Compound; Space group; Theory; Imaginary part of the interband dielectric function at 3 eV
Au5Ga10In4Sn5; P4/mmm, no. 123; ML-DFT (r2SCAN); 9.3